Estimates, from a fitted model

Columns: ML-estimated high-frequency dielectric constant; ML-estimated linear thermal expansion coefficient [10⁻⁶ K⁻¹]
AlTlS$_2$ is 6.0 12
Zn2Mg2Fe12S22 (R-3m) is 11.2 11
Ba$_{7.91}$Ge$_{1.09}$S$_8$ is 4.85 14
Cd0.95Zn0.05As2 is 11.2 7.1
EuZnSe$_2$ is 6.4 13
thallic bromide is 4.88 35
LaMg2Ta3As4O21 is 3.47 4.3
Li$_6$ZnO$_4$ is 2.88 18
V$_3$N$_5$ is 13.5 7.8
SrLuGaO4 is 3.66 10
cubic In$_{2.085}$O$_{0.24}$S$_{2.76}$ (Fd$\bar{3}$m) is 6.4 12
Pr$_2$Er$_4$CuGe$_4$O$_{18}$ is 3.50 5.7
Sb8Al3BGa4 is 12.8 6.1
Al$_{0.9}$Ga$_{0.1}$N is 4.23 4.1
Eu$_3$Al$_2$S$_6$ is 4.78 12
TePH$_7$O$_{10}$ is 2.52 25
Sn0.92Ge0.08Se is 16.7 16
chromium dinitride is 17.0 6.1
Dy3NbV12Ge3O31 is 5.2 9
Zr$_{0.96}$Ge$_{0.04}$O$_2$ is 4.82 7.6
NaAlS$_2$ is 3.83 18
Ti$_2$MnO$_5$ is 4.97 8
La$_{0.95}$In$_{0.05}$N is 9.5 10
NaTaO$_2$ is 6.6 10
monoclinic Bi$_3$CoMo$_2$O$_{12}$ (C2/c) is 5.4 10
RbC$_2$I$_9$ is 4.65 37
K$_{0.45}$Ag$_{0.48}$Au$_{0.02}$AsTe$_2$ is 18.1 24
Dy3Bi2Br15 is 4.20 25
Tl$_3$AgF$_4$ is 4.08 27
cubic cadmium monochloride (F$\bar{4}$3m) is 4.19 38
Na$_3$BiO$_3$ is 3.57 23
YbTlF$_4$ is 2.72 16